Machine-learning estimates, not calculations

Within ML-estimated HSE06, interstitial K beside Fe on the Si site in α-quartz SiO2 is found to have a reaction energy gain for Fe_Si(-1) + K_i(-1) → Fe_Si–K_i(-2) of 0.04 eV.
Mo_int, q = +2 in ZrO2 in P42/nmc (tetragonal) was studied in surrogate r2SCAN, where its migration barrier equals 1.85 eV.
Within estimated HSE06, Ca on Ga's site next to Ge on Ga's site in zinc-blende GaAs is found to have a binding energy (positive if they attract) (Ca_Ga(-1) + Ge_Ga(+1) → Ca_Ga–Ge_Ga(0)) of 0.32 eV.
Sn atom at an interstitial site [0] in orthorhombic Si2N2O was studied in ML-predicted r2SCAN, where its migration energy equals 0.89 eV.